Surrogate-model predictions

1. Pt(110)/LaBi(100) stack: ML-predicted r2SCAN+rVV10 W<sub>sep</sub> 2.9 J m-2
2. ScRh<sub>3</sub>(110)/PbTe(110) stack: ML-predicted r2SCAN+rVV10 (remark: this method failed a lab check: work of separation) W<sub>sep</sub> 2.01 J m-2
3. CuS(0001)/BiOCl(001) stack: ML-predicted r2SCAN+rVV10 (remark: this method failed a lab check: work of separation) W<sub>sep</sub> 0.41 J m-2
4. ZrH<sub>2</sub>(101)/Ba<sub>2</sub>ZnBi<sub>2</sub>(011) stack: ML-predicted r2SCAN+rVV10 (remark: this method failed a lab check: work of separation) W<sub>sep</sub> 1.03 J m-2
5. cubic HfO<sub>2</sub>(110)/GaSb(110) stack: ML-predicted r2SCAN+rVV10 W<sub>sep</sub> 0.96 J m-2
6. TaB<sub>2</sub>(0001)/RbDyO<sub>2</sub>(10-11) stack: ML-predicted r2SCAN+rVV10 (remark: this method failed a lab check: work of separation) W<sub>sep</sub> 0.74 J m-2
7. YSe(100)/Zr(0001) stack: ML-predicted r2SCAN+rVV10 W<sub>sep</sub> 1.89 J m-2
8. ThTe(110)/NaBr(100) stack: ML-predicted r2SCAN+rVV10 (remark: this method failed a lab check: work of separation) W<sub>sep</sub> 0.43 J m-2
9. V(110)/Ga(100) stack: ML-predicted r2SCAN+rVV10 W<sub>sep</sub> 3.51 J m-2
10. Ho(10-10)/Ni<sub>2</sub>Si(101) stack: ML-predicted r2SCAN+rVV10 W<sub>sep</sub> 3.82 J m-2
11. Ca(110)/Ga<sub>3</sub>PO<sub>7</sub>(11-20) stack: ML-predicted r2SCAN+rVV10 (remark: this method failed a lab check: work of separation) W<sub>sep</sub> 3.42 J m-2
12. I-42d MgSiAs2(001) on Pnnm FeP2(101): ML-predicted r2SCAN+rVV10 W<sub>sep</sub> 2.23 J m-2